Output of a DFT surrogate for real and hypothetical materials (not first-principles results)

Within ML-r2SCAN meta-GGA, TiCuIrY2 (No. 139) is found to have a bulk modulus of 98 GPa.
Within ML-r2SCAN meta-GGA, GaNi2As (No. 59) is found to have a bulk modulus of 145 GPa.
V2GdS2NO4 (No. 2) was studied in ML-r2SCAN+U, where its bulk modulus equals 92 GPa.
Within ML-r2SCAN+rVV10, KSbSeS (No. 1) is found to have a bulk modulus of 17 GPa.
VCu3Te3Se (No. 160) was studied in ML-r2SCAN meta-GGA, where its bulk modulus equals 36 GPa.
CoDy3S6 (No. 36) was studied in ML-r2SCAN meta-GGA, where its bulk modulus equals 71 GPa.
Within ML-r2SCAN meta-GGA, Ge4PbSe4S2 (P-62m) is found to have a bulk modulus of 27 GPa.
Within ML-r2SCAN meta-GGA, Ti3CTe (No. 63) is found to have a bulk modulus of 139 GPa.
Within ML-r2SCAN meta-GGA, Ba2Au2SnP (P-6m2) is found to have a bulk modulus of 54 GPa.
Within ML-r2SCAN meta-GGA, NIn9La3 (No. 160) is found to have a bulk modulus of 53 GPa.
Ga3La2HO6F (No. 10) was studied in ML-r2SCAN meta-GGA, where its bulk modulus equals 88 GPa.
Within ML-r2SCAN meta-GGA, RuMgSrSi2 (No. 119) is found to have a bulk modulus of 84 GPa.
Within ML-r2SCAN+rVV10, Tl3CaSe3 (No. 148) is found to have a bulk modulus of 27 GPa.
Within ML-r2SCAN+U, VHgP2O7 (No. 2) is found to have a bulk modulus of 66 GPa.
Within ML-r2SCAN+rVV10, MgZnGe2P4 (P-1) is found to have a bulk modulus of 78 GPa.
GaInTe (No. 74) was studied in ML-r2SCAN+rVV10, where its bulk modulus equals 33 GPa.